Rough figures, taken from calculations and perturbed at random

## zinc-blende CdTe [F-43m], first-neighbour pair formed by a vacancy left by a missing Te atom and the Te monovacancy
approximate HSE06 results
charge-conserving binding energy for v_Te(+2) + v_Te(+2) → v_Te–v_Te(+4): -1.06 eV

## c-In2O3, Hf on In's site next to interstitial O
approximate HSE06 results
energy gain upon Hf_In(+1) + O_i(-2) → Hf_In–O_i(-1): 1.38 eV

## hexagonal La2O3 [P-3m1], complex of silicon in place of one lanthanum atom and substitutional strontium on the lanthanum sublattice
approximate HSE06 results
defect-pair binding energy for Si_La(+1) + Sr_La(0) → Si_La–Sr_La(+1): 0.38 eV

## theta-Al2O3 [C2/m], H interstitial in the first coordination shell of the Si_Al substitutional defect
approximate HSE06 results
binding energy (positive if they attract) (between neutral defects): 4.11 eV

## B3 AlAs, Be on the Al sublattice directly beside one Be atom in place of a host Al atom
approximate HSE06 results
binding energy at E_F = the valence band's top: 0.28 eV

## Cu2O, Si atom at an interstitial site with charge 0, cuprite
approximate r2SCAN results
remark: The search reached its limit of time before it had tried every likely hop, so a lower path is likelier than usual; The lowest form's or the saddle's largest moves, in the smaller cell and then in HSE06, add up to over 0.8 Å, so HSE06's value is less sure
diffusion barrier (in all three dimensions): 2.67 eV

## diamond cubic Si [Fd-3m], Sn on Si's site next to interstitial Na
approximate HSE06 results
charge-neutral pair binding energy: 0.31 eV

## monoclinic HfO2, 1NN complex of Sn occupying one Hf site with La at a site normally held by Hf
approximate HSE06 results
reaction energy gain for La_Hf(-1) + Sn_Hf(0) → La_Hf–Sn_Hf(-1): 0.45 eV